These calculated values have been blurred a little, so none is exact

[approximate HSE06] m-ZrO2, complex of an interstitial H atom and Ta on the Zr sublattice at nearest-neighbour separation: binding energy (Fermi level at the host's own trapped hole's level) = 0.21 eV
[approximate HSE06] diamond, As on C's site next to S on C's site (remark: As_C–S_C(0) has rearranged away from the named sites; the host may rearrange around As_C–S_C(0); As_C–S_C(-1) has rearranged away from the named sites; the host may rearrange around As_C–S_C(-1)): transition level for 0/-1 relative to the VBM = 2.33 eV
[approximate HSE06] beta-Si3N4 (P63/m), C on N's site next to C on N's site: pair binding energy at total charge 0 = 2.21 eV
[approximate HSE06] hexagonal La2O3 (P-3m1), nearest-neighbour configuration of the H interstitial and a vacant O site (remark: the atom fills the vacancy): binding energy (positive if they attract) (between neutral defects) = 3.15 eV
[approximate HSE06] B1 MgO, single O vacancy paired with N on the O sublattice at nearest-neighbour distance: binding energy (positive if they attract) (N_O(-1) + v_O(+2) → N_O–v_O(+1)) = 1.28 eV
[approximate HSE06] YOF, interstitial H atom, q = -1, rhombohedral: kinetic barrier to long-range diffusion (in all three dimensions) = 1.27 eV
[approximate r2SCAN] CdTe (F-43m), In migration by the vacancy mechanism, zinc-blende, on Cd's site, paired with a vacancy of Cd, charge -1: migration enthalpy (in all three dimensions) = 1.72 eV
[approximate HSE06] wurtzite GaN, Cd on the Ga sublattice paired with one B atom in place of a host Ga atom at nearest-neighbour distance: binding energy for E_F pinned at mid-gap = 0.23 eV
[approximate r2SCAN] HfZrO4 (Pc), migration of interstitial W, ordered ferroelectric, charge +6 (remark: r2SCAN's barrier changed by -1.08 eV from the smaller supercell to the larger, so it may not be converged in the cell's size; In r2SCAN a form with the displaced host atom further from the guest, or the host further rearranged, lies up to 0.8 eV below the lowest compact form; The r2SCAN search in 96 sites also met a path whose top is at only about 2.0 eV): kinetic barrier to long-range diffusion (along [0 0 1]) = 2.46 eV
[approximate HSE06] zinc-blende BAs, carbon substituting for arsenic paired with a V_As vacancy (remark: C_As–v_As(-1) can rearrange into a lower defect; v_As(-1) can rearrange into a lower defect): binding energy for E_F pinned at the conduction band's bottom = -0.31 eV
[approximate HSE06] 3C-SiC, B_Si-V_Si complex (remark: B_Si–v_Si(0) can rearrange into a lower defect; B_Si–v_Si can rearrange into a lower defect; v_Si(+1) can rearrange into a lower defect; v_Si can rearrange into a lower defect): binding energy (positive if they attract) (Fermi level at the valence band's top) = 0.77 eV
[approximate HSE06] monoclinic HfO2, Lu substituting for Hf paired with the Cu_i defect at nearest-neighbour distance: binding energy (positive if they attract) (between neutral defects) = 4.41 eV
[approximate HSE06] bixbyite Y2O3, nearest-neighbor pair of Si substituting for Y and Hf on the Y site: reaction energy gain for Hf_Y(+1) + Si_Y(-1) → Hf_Y–Si_Y(0) = 0.68 eV
[approximate HSE06] wurtzite AlN, Ca_Al-S_N complex (remark: at or just beyond a band edge in HSE06): ε(0/-1) referenced to the valence band edge = 5.8 eV
[approximate HSE06] h-BN (P63/mmc), N on B's site next to a vacancy of B (remark: v_B can rearrange into a lower defect): association energy for N_B(+1) + v_B(0) → N_B–v_B(+1) = 3.08 eV
[approximate HSE06] zircon, ZrSiO4, first-neighbour pair formed by substitutional N on the O site and the La-on-Zr substitution (remark: La_Zr–N_O(+3) may not be converged; the host may rearrange around La_Zr–N_O(+3); the host may rearrange around N_O(+4)): binding energy for La_Zr(-1) + N_O(+4) → La_Zr–N_O(+3) = 1 eV
[approximate r2SCAN] WSe2 (P63/mmc), C in interstitial configuration, q = 0, bulk 2H: energy barrier for diffusion (excluding formation) (within the (0 0 1) plane) = 2.38 eV
[approximate HSE06] α-Al2O3, nearest-neighbour pair of Mg at a site normally held by Al and N occupying one O site: neutral complex dissociation energy = 0.96 eV
[approximate HSE06] quartz-type GeO2, first-neighbour pair formed by a single O vacancy and Al substituting for Ge: binding energy (positive if they attract) (Al_Ge(-1) + v_O(+1) → Al_Ge–v_O(0)) = 1.56 eV
[approximate r2SCAN] BeO, vacancy-assisted N on O sites (with V_O) in charge state -1, wurtzite (remark: At the highest saddle the closed shell isn't the lowest electronic state): kinetic barrier to long-range diffusion (within the (0 0 1) plane) = 5.88 eV
[approximate HSE06] diamond cubic Si (Fd-3m), Se at a Si site next to Te replacing a Si atom: complex binding energy for total charge +2 = 1 eV
[approximate r2SCAN] Sc2O3, +2 state of Zr interstitial, bixbyite: rate-limiting migration barrier (in all three dimensions) = 1.99 eV
[approximate HSE06] β-Ga2O3, Zr at a site normally held by Ga as a nearest neighbour of N occupying one O site: +2/+1 level relative to the VBM = 1.32 eV
[approximate r2SCAN] zinc-blende GaP, +1 state of interstitial Ag atoms: migration barrier (in all three dimensions) = 0.44 eV
[approximate HSE06] bixbyite In2O3 (Ia-3), complex of Si at an In site and an O_i interstitial: +3/+2 level, VBM-referenced = 0.3 eV
[approximate HSE06] zinc-blende GaSb, vacancy left by a missing Ga atom adjacent to the Be_Ga substitutional defect (remark: Be_Ga–v_Ga(-1) may not be converged): energy lowering upon pairing, Be_Ga(-1) + v_Ga(-1) + h⁺ → Be_Ga–v_Ga(-1) = 0.23 eV
[approximate HSE06] α-quartz SiO2 (P3221), Hf on Si's site next to Hf on Si's site: binding energy for E_F pinned at the valence band's top = 0.4 eV
[approximate HSE06] zinc-blende GaAs (F-43m), As_Ga-Sn_Ga complex: ε(+2/+1) referenced to the valence band edge = 0.49 eV
[approximate r2SCAN] MoS2, mobile interstitial As carrying total charge 0, bulk 2H, unpaired electrons: 1 (remark: r2SCAN's barrier changed by -0.16 eV from the smaller supercell to the larger, so it may not be converged in the cell's size; By r2SCAN's final energies the form with 3 unpaired electrons is 0.04 eV lower, but its own barrier failed a test): migration barrier (within the (0 0 1) plane) = 0.29 eV
[approximate HSE06] 2H-WS2 (P63/mmc), Nb_W-O_S pair: pair binding energy at total charge -1 = 0.31 eV
[approximate HSE06] crystalline InGaZnO4, with Ga and Zn ordered in rows, complex of a vacancy on the Zn site and a vacant Zn site (remark: v_Zn–v_Zn(0) can rearrange into a lower defect; v_Zn–v_Zn can rearrange into a lower defect): ε(0/-1) referenced to the valence band edge = 1.02 eV